Neural-network predictions for known or invented materials (not simulated directly):

glassy 68ZrO₂·24HfO₂·8SiO₂ by ML-r²SCAN+rVV10 (remark: a learned potential made the glass) -> density ρ 6.24 g/cm^3
glassy Si₀.₇₉Y₀.₁₃Al₀.₀₈O₀.₈₃₂N₀.₇₀₉ by ML-r²SCAN+rVV10 (remark: a learned potential made the glass) -> density ρ 3.15 g/cm^3
glassy Bi₁₇Ge₄₄Si₃₉ by ML-r²SCAN+rVV10 (remark: a learned potential made the glass) -> density ρ 5.24 g/cm^3
amorphous Si59Mo22B19 oxide by ML-r²SCAN+rVV10 (remark: a learned potential made the glass) -> density ρ 2.80 g/cm^3